Predictions of a model fitted to DFT:

Calculations on Sr8CaP6 (#148) with ML-r²SCAN+rVV10 yield a hole eff. mass of 0.70 m_0.
Calculations on amorphous Ge26Si26As5Te43 with an ML model of a learned potential yield a mass density (ρ) of 4.63 g cm⁻³.
With ML-DFT (r2SCAN), we obtain for a dilute Sr solute in Cr (#229) a heat of solution with respect to the pure elemental solute of 5.48 eV.
Calculations on Y2CuZn3 (#25) with ML-DFT (r2SCAN) yield a Drude plasma energy ħΩ_p of 4.75 eV.
With ML-DFT (r2SCAN), we obtain for amorphous Cu70Mg30 oxynitride with 32% N (remark: a learned potential made the glass) a low-frequency dielectric constant of 13.4.
Calculations on NaBaH3 (#4) with ML-DFT (r2SCAN) yield a conduction-band effective mass of 0.79 m_0.
With ML-RPBE, we obtain for the (0001) surface of K2Pt2Ir (#164) a CO adsorption energy (RPBE) of -0.68 eV.
Calculations on the GaAs0.625Sb0.375/Al0.6875Ga0.3125As0.75Sb0.25 heterojunction on a (110) AlAs0.77Sb0.23 substrate with ML-HSE06 + SOC (remark: this method failed a lab check) yield a conduction band offset of Al0.6875Ga0.3125As0.75Sb0.25 with respect to GaAs0.625Sb0.375 of 0.35 eV.
Calculations on Ra2Si6As4SeO24 (#12) with ML-DFT (r2SCAN) yield a predicted electronic band gap of 3.61 eV.
With ML-DFT (r2SCAN), we obtain for Hf3TiCo4B5 (#5) a Drude plasma energy ħΩ_p of 2.26 eV.
With ML-DFT (r2SCAN), we obtain for In2AsP(001) covered by ErSi an interface energy per unit area of -0.39 J m⁻².
With an ML model of a dielectric-dependent hybrid + SOC, we obtain for Ca0.5Pb0.5Zr0.25Ti0.75O3/SrHf0.5Ti0.5O3 on SrTiO3(001) (remark: this method failed a lab check) a conduction band offset of SrHf0.5Ti0.5O3 with respect to Ca0.5Pb0.5Zr0.25Ti0.75O3 of 0.77 eV.